Estimated by a model fitted to DFT

Formula	Method	Remark	Work of separation [J/m²]
ZnSb (010) on LaOCl (001)	ML-predicted r2SCAN+rVV10	-	0.18
SmRh (111) on Ta$_3$AlC$_2$ (0001)	ML-predicted r2SCAN+rVV10	-	4.13
I-42d SiO2(100) on F-43m TmNiSb(110)	ML-predicted r2SCAN+rVV10	-	2.15
TiSi (001) on NbSi$_2$ (10$\bar{1}$0)	ML-predicted r2SCAN+rVV10	-	3.29
Cu$_{15}$Si$_4$ (110) on Ru (0001)	ML-predicted r2SCAN+rVV10	-	4
LiTl (110) on TaB$_2$ (10$\bar{1}$1)	ML-predicted r2SCAN+rVV10	-	1.72
Pm-3m FeNi3(110) on Fm-3m TbAs(100)	ML-predicted r2SCAN+rVV10	-	2.64
ErAs (100) on GaAs (100)	ML-predicted r2SCAN+rVV10	this method failed a lab check: work of separation	1.16
Cu (111)/orthorhombic perovskite-structured LaGaO$_3$ (120) interface	ML-predicted r2SCAN+rVV10	this method failed a lab check: a work of adhesion's change between two substrates	1.1
FeAs$_2$ (010) on K$_2$Te (111)	ML-predicted r2SCAN+rVV10	-	0.33
F-43m BAs(110) on Fmmm Cs2P3(001)	ML-predicted r2SCAN+rVV10	-	0.3
Pm-3m HfIr3(111) on Pm-3m SrTiO3(100)	ML-predicted r2SCAN+rVV10	this method failed a lab check: work of separation	1.94
YSi (001) on Ni$_3$Se$_2$ (10$\bar{1}$1)	ML-predicted r2SCAN+rVV10	-	1.8
trigonal SiO$_2$ (01$\bar{1}$1) on rhombohedral GeTe (11$\bar{2}$0)	ML-predicted r2SCAN+rVV10	-	0.39
Zr$_5$Ge$_3$ (10$\bar{1}$0) on CuAu$_3$ (110)	ML-predicted r2SCAN+rVV10	-	3.68
NaRhO$_2$ (0001) on InGaP$_2$ (112) [zincblende (110)]	ML-predicted r2SCAN+rVV10	-	0.6